Surrogate-model predictions

surrogate hybrid DFT (HSE06) gives a defect pair of substitutional Ca on the C site and substitutional Zr on the C site in 4H-SiC (remark: shallow levels aren't counted) an acceptor level (0/−1) above Ev of 2.12 eV.
ML-estimated hybrid DFT (HSE06) gives a defect pair of substitutional Be on the Hf site and substitutional N on the O site in monoclinic HfO₂ (remark: shallow levels aren't counted) a triple donor level (+3/+2) below Ec of 4.21 eV.
ML-estimated hybrid DFT (HSE06) gives Zr diffusing interstitially in θ-Al₂O₃ (space group No. 12) (q = 0) a migration barrier of 0.95 eV.
estimated hybrid DFT (HSE06) predicts that F on N's site next to Ta on Ga's site in wurtzite GaN (space group P63mc) has a complex binding energy for F_N⁰ + Ta_Ga⁺² -> (F_N–Ta_Ga)⁺² (> 0 is attractive) of 0.71 eV.